Machine-learned estimates follow: all values approximate what the named method would give, and none is a calculation or measurement. Some random noise has been added.

The predicted segregation energy (negative when the best interface site is more stable than a site inside the semiconductor) for Se substituting for Si at the interface of Ni2Si (Co2Si type) on SiGe(001) (remark: an idealized interface), using estimated r2SCAN, is about -1.5 eV.
In the estimated r2SCAN description of interstitial Zn at an interface site in the amorphous Tm0.7Al0.3O0.91N0.39/SiGe3(001) stack (remark: an idealized interface; a learned potential made the glass), the segregation energy per dopant atom is -3.91 eV.
For Al on Ge(001) with Be occupying one Ge site at the interface (remark: an idealized interface), we find the estimated r2SCAN energy of segregation (dopant at the optimal interface site minus dopant in the semiconductor) to be -1.0 eV.
Q: What is the estimated r2SCAN segregation energy (final minus initial energy as the dopant leaves the semiconductor interior for the best interface site) for the HfGe/Si(001) heterointerface hosting one Hf atom in an interstitial position (remark: an idealized interface)? A: about -3.7 eV.
According to estimated r2SCAN, the interface segregation energy (lowest-energy interface site minus semiconductor bulk site) for the Ti_i defect at the interface that Ge(110) forms with TaRh3 (remark: an idealized interface) equals -3.3 eV.
The short answer is that the estimated r2SCAN dopant segregation energy for the In-on-Si substitution at the interface of SiGe(110) with an overlayer of NbC (remark: an idealized interface) is -1.1 eV.
Q: What is the estimated r2SCAN segregation energy (best interface site versus semiconductor bulk, negative values favour pile-up) for substitutional Ga on the Si site at the interface that Si(001) forms with PdGa5 (remark: an idealized interface)? A: about -0.90 eV.
Within the estimated r2SCAN approximation, the interfacial segregation energy for a substitutional P atom at the buried interface of Hf5Si3-covered Ge(110) (remark: an idealized interface) takes the value -2.2 eV.
In the case of an extra Ti atom between lattice sites in the interfacial region of YNi (relaxed from COD 2106095)/Si(001) (remark: an idealized interface), the segregation energy per dopant atom from estimated r2SCAN is -2.2 eV.
Method: estimated r2SCAN; property: segregation energy (minimum dopant energy over interface sites minus its energy within the semiconductor); structure: the V3Si/Si(110) interface with one Na atom in an interstitial position (remark: an idealized interface); value: -1.6 eV.
In this work, the interface segregation energy (lowest-energy interface site minus semiconductor bulk site) for a single Nb interstitial located at the Si(110)/Mo3Si boundary (remark: an idealized interface) at the estimated r2SCAN level is -2.5 eV.
The estimated r2SCAN prediction for the segregation energy per atom (most stable interface position minus a position inside the semiconductor) of a single O interstitial at the interface of Si(001) with an overlayer of PdAs2 (remark: an idealized interface) is -0.13 eV.
For reference, the estimated r2SCAN solute segregation energy (energy with the dopant at its preferred interface site less that with it in the semiconductor) for interstitial F where Ni meets Si(001) (remark: an idealized interface) is about -1.8 eV.
Going by estimated r2SCAN, the segregation energy (negative when the best interface site is more stable than a site inside the semiconductor) for substitutional Mg at the interface of ZrNi3 on Si(001) (remark: an idealized interface) should be about -3.0 eV.
What does estimated r2SCAN give for the interfacial segregation energy of an interface between Au and SiGe(001) containing interstitial Au (remark: an idealized interface)? -2.3 eV.
If estimated r2SCAN is used for substitutional N on the Ge site in the interfacial region of Ru2Si (Co2Si type)/Ge(110) (remark: an idealized interface), the resulting segregation energy (final minus initial energy as the dopant leaves the semiconductor interior for the best interface site) is about -1.38 eV.
We consider Ti2Pd3 (relaxed from COD 1522188) on SiGe(001) with interstitial Na at the interface (remark: an idealized interface), for which the estimated r2SCAN bulk-to-interface transfer energy (dopant energy at the best interface site minus that in the semiconductor) is -1.4 eV.
